{"formula": "a-In22Se78 (at.%)", "xc": "ML-r²SCAN+rVV10", "remark": "a learned potential made the glass", "E-modulus [GPa]": 22.0}